Estimated by a model fitted to DFT

compound & system & theory & rate-limiting migration barrier [eV] \\
\hline
SiC & interstitially diffusing Ta [+5], 4H & ML-r2SCAN & 2.3 \\